Task: estimate the ML-HSE06 on a learned potential's paths result for As diffusion via vacancies in Mg3AsN (#127) (ion charge: 3, path: the easiest).
Answer: activation barrier for hopping 2.1 eV

Task: estimate the ML-r2SCAN+rVV10 on a learned potential's paths result for Lu diffusion via vacancies in LiLuSe2 (#166) (ion charge: 2, path: the easiest).
Answer: activation barrier for hopping 1.5 eV

Q: What does ML-r2SCAN+U on a learned potential's paths give for Li diffusion via vacancies in Li2NiScF7 (#44) (ion charge: 1, path: the easiest)?
A: The activation barrier for hopping is 0.5 eV.

Q: What does ML-r2SCAN on a learned potential's paths give for Sr migration by the vacancy mechanism in SrSe2 (I4/mmm) (charge: 2, path: the easiest)?
A: The activation barrier for hopping is 0.8 eV.

Task: estimate the ML-HSE06 on a learned potential's paths result for C diffusion via vacancies in C2H11N9O8 (#9) (ion charge: 3, path: the easiest).
Answer: activation barrier for hopping 1.6 eV

Task: estimate the ML-HSE06 on a learned potential's paths result for Ga migration by the vacancy mechanism in Ga4SiC4 (P63mc) (charge: 3, path: the easiest).
Answer: activation barrier for hopping 1.3 eV

Q: What does ML-HSE06 on a learned potential's paths give for O diffusion via vacancies in Th2Ti3Si2PtPb4O20 (#7) (ion charge: -2, path: the easiest)?
A: The activation barrier for hopping is 0.7 eV.

Task: estimate the ML-r2SCAN on a learned potential's paths result for Sc diffusion via vacancies in Sc5Bi4 (#87) (path: the easiest).
Answer: activation barrier for hopping 1.2 eV

Task: estimate the ML-r2SCAN on a learned potential's paths result for In diffusing interstitially in Er3InS6 (#58) (ion charge: 1, path: the easiest).
Answer: activation barrier for hopping 0.8 eV

Task: estimate the ML-r2SCAN on a learned potential's paths result for O diffusion via vacancies in t-hafnium oxide (ion charge: -2, path: the easiest).
Answer: activation barrier for hopping 0.3 eV

Task: estimate the ML-r2SCAN on a learned potential's paths result for Zn diffusion via vacancies in Y3MgZn8 (#160) (path: the easiest).
Answer: activation barrier for hopping 0.5 eV

Q: What does ML-r2SCAN on a learned potential's paths give for Al diffusion via vacancies in Dy3Al4 (#115) (path: the easiest)?
A: The activation barrier for hopping is 0.7 eV.

Q: What does ML-r2SCAN+rVV10 on a learned potential's paths give for Ni diffusing interstitially in Ni2AsSe2 (#194) (path: the easiest)?
A: The activation barrier for hopping is 1.1 eV.

Q: What does ML-r2SCAN on a learned potential's paths give for F migration by the interstitial mechanism in Ba2Mn2OS2F2 (I4/mmm) (charge: -1, path: the easiest)?
A: The activation barrier for hopping is 0.4 eV.

Task: estimate the ML-HSE06 on a learned potential's paths result for Be migration by the interstitial mechanism in BeTiO3 (R-3) (charge: 2, path: the easiest).
Answer: activation barrier for hopping 1.4 eV

Q: What does ML-r2SCAN on a learned potential's paths give for O migration by the vacancy mechanism in In2SnO2 (Cmcm) (path: the easiest)?
A: The activation barrier for hopping is 0.8 eV.